Machine-learning estimates, not calculations

| Crystal | Theory | Remark | Work of separation [J/m²] |
|---|---|---|---|
| Imm2 Cu2SnTe3(101) on Fm-3m Ni(100) | surrogate r2SCAN+rVV10 | - | 2.43 |
| NdMg2(111) on PrAlO3(0001) | surrogate r2SCAN+rVV10 | this method failed a lab check: work of separation | 1.6 |
| VN(100) on RuAl2(111) | surrogate r2SCAN+rVV10 | this method failed a lab check: work of separation | 2.1 |
| Sm(0001) on Li3Sb(100) | surrogate r2SCAN+rVV10 | this method failed a lab check: work of separation | 1.17 |
| Cu(111) on Hf2Ge(211) | surrogate r2SCAN+rVV10 | - | 3.3 |
| P6/mmm HfB2(10-11) on P63/mmc SrCuAs(10-10) | surrogate r2SCAN+rVV10 | this method failed a lab check: work of separation | 1.57 |
| BaBr2(001) on RuAl2(001) | surrogate r2SCAN+rVV10 | - | 0.62 |
| TiTe2(0001) on RbLaO2(0001) | surrogate r2SCAN+rVV10 | this method failed a lab check: work of separation | 0.37 |
| Pm-3m NbO(100) on Pmn21 Ag3PS4(100) | surrogate r2SCAN+rVV10 | this method failed a lab check: work of separation | 2.46 |
| TiAl(110) on YNi2(110) | surrogate r2SCAN+rVV10 | - | 3.46 |
| Ir(100) on Ni2Si(101) | surrogate r2SCAN+rVV10 | - | 4.98 |
| Fe3Al(100) on Bi2O2Se(103) | surrogate r2SCAN+rVV10 | this method failed a lab check: work of separation | 2.05 |
| P6/mmm TiB2(0001) on P-31c Ti6O(10-10) | surrogate r2SCAN+rVV10 | - | 7.12 |
| Pmmn Ag3Sn(100) on R-3m LaCuO2(01-12) | surrogate r2SCAN+rVV10 | this method failed a lab check: work of separation | 0.76 |
| FePd(001) on Ir4Si5(001) | surrogate r2SCAN+rVV10 | - | 3.98 |
| Fddd TiSi2(001) on R-3m Pt3Te4(0001) | surrogate r2SCAN+rVV10 | - | 1.13 |
| Rh2P(100) on fcc Co(111) | surrogate r2SCAN+rVV10 | - | 4.05 |
| Ba2SnO4(001) on SiSe2(010) | surrogate r2SCAN+rVV10 | - | 0.25 |
| R-3m PtCoO2(0001) on R-3m YOF(0001) | surrogate r2SCAN+rVV10 | this method failed a lab check: work of separation | 1.12 |
| NiMnSb(110) on Mo5Si3(110) | surrogate r2SCAN+rVV10 | - | 3.12 |
| Ba2ZnN2(101) on LiH(100) | surrogate r2SCAN+rVV10 | - | 0.45 |
| Pd(100) on RbCl(110) | surrogate r2SCAN+rVV10 | this method failed a lab check: work of separation | 0.61 |
| Ba2ZrO4(001) on KSmS2(10-14) | surrogate r2SCAN+rVV10 | - | 1.01 |
| MoP2(111) on Pt2Ge(10-11) | surrogate r2SCAN+rVV10 | - | 2.8 |
| Ta2GaC(0001) on Ta(111) | surrogate r2SCAN+rVV10 | - | 4.54 |
| Au(111) on Mg2V2O7(001) | surrogate r2SCAN+rVV10 | this method failed a lab check: work of separation | 0.51 |
| Fm-3m Al(111) on Fm-3m Rb2TeCl6(111) | surrogate r2SCAN+rVV10 | this method failed a lab check: work of separation | 0.73 |
| Ru(0001) in contact with SrMoO4(001) (scheelite type) | surrogate r2SCAN+rVV10 | this method failed a lab check: a work of adhesion's change between two substrates | 0.99 |
| Fd-3m LaNi2(110) on P63/mmc Ti2GaN(0001) | surrogate r2SCAN+rVV10 | - | 3.79 |
| ThSe(100) on ZrSi2(001) | surrogate r2SCAN+rVV10 | - | 1.61 |
| YZn(111) on InAs(100) | surrogate r2SCAN+rVV10 | this method failed a lab check: work of separation | 2.74 |
| Au(001) in contact with MoC(10−10) (tungsten carbide type) | surrogate r2SCAN+rVV10 | this method has passed no lab check, and failed one on pairs that react | 2.76 |